| Crystal | Space group | Functional | Result |
|---|---|---|---|
| Ti4Ni16Ru3Rh | Cmcm | ML-DFT (r2SCAN) | plasma energy ħω_p 2.73 eV |
| AgCa7Ga4 | P-3m1 | ML-DFT (r2SCAN) | plasma energy ħω_p 2.55 eV |
| ScHf2AsN | P4/mmm | ML-DFT (r2SCAN) | plasma energy ħω_p 4.65 eV |
| aluminum indium cobalt telluride Al₂InCo₃Te₆ | P4mm | ML-DFT (r2SCAN) | plasma energy ħω_p 1.25 eV |
| intermetallic BaAmIn₉Fe₂ | R3̄m | ML-DFT (r2SCAN) | plasma energy ħω_p 2.45 eV |
| intermetallic LaScTa₂Ni₂ | Pmm2 | ML-DFT (r2SCAN) | plasma energy ħω_p 3.06 eV |
| intermetallic Co₂MoGa | Fm3̄m | ML-DFT (r2SCAN) | plasma energy ħω_p 3.72 eV |
| HfPdAs2 | P4/nmm | ML-DFT (r2SCAN) | plasma energy ħω_p 4.60 eV |
| sodium lanthanum scandium sulfide Na₂La₃Sc₃S₈ | P3̄ | ML-r2SCAN+rVV10 | plasma energy ħω_p 2.70 eV |
| Sc10Ge6C | P-31m | ML-DFT (r2SCAN) | plasma energy ħω_p 1.62 eV |
| intermetallic Sc₂Zr₃Ni₂ | C2/m | ML-DFT (r2SCAN) | plasma energy ħω_p 2.45 eV |
| calcium yttrium aluminum telluride Ca₆Y₂₀Al₃Te₂₃ | Imma | ML-r2SCAN+rVV10 | plasma energy ħω_p 2.30 eV |
| YMg4Pt2 | P42/mnm | ML-DFT (r2SCAN) | plasma energy ħω_p 4.51 eV |
| intermetallic TiNiRhCu | Pmmm | ML-DFT (r2SCAN) | plasma energy ħω_p 2.78 eV |
| Nd3Ni6Ga2 | Im-3m | ML-DFT (r2SCAN) | plasma energy ħω_p 2.01 eV |
| magnesium zirconium nitride MgZr₄N₃ | R3̄m | ML-r2SCAN, from the Fermi surface | mean plasma frequency 2.80 eV |
| intermetallic Ta₄Bi₃ | Pbam | ML-DFT (r2SCAN) | plasma energy ħω_p 3.06 eV |
| barium uranium niobium nitride BaU₃Nb₁₅N₂₅ | Pm | ML-DFT (r2SCAN) | plasma energy ħω_p 1.17 eV |
| intermetallic Mn₃In₁₆Co₃Cu | P4/mmm | ML-DFT (r2SCAN) | plasma energy ħω_p 3.20 eV |
| Ni5Be4Zn | R-3m | ML-DFT (r2SCAN) | plasma energy ħω_p 5.53 eV |
| barium niobium nitride BaNbN₂ | R3̄m | ML-DFT (r2SCAN) | plasma energy ħω_p 4.46 eV |
| actinium aluminum oxide Ac₃AlO | Pm3̄m | ML-DFT (r2SCAN) | plasma energy ħω_p 3.84 eV |
| intermetallic Ni₃Ag₄ | Immm | ML-DFT (r2SCAN) | plasma energy ħω_p 5.38 eV |
| intermetallic CaMg₂Ni₉ | R3̄m | ML-DFT (r2SCAN) | plasma energy ħω_p 3.63 eV |